Machine-learning estimates, not calculations

Within ML-r²SCAN+rVV10, P63mc InN(11-20) on P63/mmc MoTe2(0001) is found to have an ideal work of separation (W$_{sep}$) of 0.45 J m-2.

Within ML-r²SCAN+rVV10, Cr$_3$C(011) (Pnma) with an Ir(110) (Fm$\bar{3}$m) overlayer is found to have an ideal work of separation (W$_{sep}$) of 6.11 J m-2.

Within ML-r²SCAN+rVV10, TaN(10$\bar{1}$1) (P$\bar{6}$m2) with a V$_3$B$_2$(201) (P4/mbm) overlayer is found to have an ideal work of separation (W$_{sep}$) of 4.34 J m-2.

KSmS$_2$(10$\bar{1}$4) (R$\bar{3}$m) with a TiB$_2$(10$\bar{1}$2) (P6/mmm) overlayer was studied in ML-r²SCAN+rVV10 (remark: this method failed a lab check: work of separation), where its ideal work of separation (W$_{sep}$) equals 1.57 J m-2.

Within ML-r²SCAN+rVV10, FeAs$_2$(001) (Pnnm) with a Ba$_2$ZnAs$_2$(110) (Ibam) overlayer is found to have an ideal work of separation (W$_{sep}$) of 1.07 J m-2.

Bi$_4$Ge$_3$O$_{12}$(110) (I$\bar{4}$3d) with a Ti$_5$Si$_3$(10$\bar{1}$0) (P6$_3$/mcm) overlayer was studied in ML-r²SCAN+rVV10 (remark: this method failed a lab check: work of separation), where its ideal work of separation (W$_{sep}$) equals 3.36 J m-2.

YCu$_5$(0001) (P6/mmm) with a Cu(111) (Fm$\bar{3}$m) overlayer was studied in ML-r²SCAN+rVV10, where its ideal work of separation (W$_{sep}$) equals 3.46 J m-2.

Within ML-r²SCAN+rVV10, the B-ended ScB$_2$(0001) (aluminium diboride type)/Sr(001) interface (remark: this method has passed no lab check, and failed one on pairs that react) is found to have a separation work of 2.91 J m-2.

Within ML-r²SCAN+rVV10, In(101) (I4/mmm) with a TaNi$_2$(001) (I4/mmm) overlayer is found to have an ideal work of separation (W$_{sep}$) of 3.22 J m-2.

Sr$_2$NI(10$\bar{1}$4) (R$\bar{3}$m) with a KPrTe$_2$(0001) (R$\bar{3}$m) overlayer was studied in ML-r²SCAN+rVV10, where its ideal work of separation (W$_{sep}$) equals 0.37 J m-2.

Within ML-r²SCAN+rVV10, PdTe(10$\bar{1}$0) (P6$_3$/mmc) with a NdSe(100) (Fm$\bar{3}$m) overlayer is found to have an ideal work of separation (W$_{sep}$) of 1.23 J m-2.

P-6m2 TaN(10-10) on P42/mnm RuO2(110) was studied in ML-r²SCAN+rVV10, where its ideal work of separation (W$_{sep}$) equals 2.21 J m-2.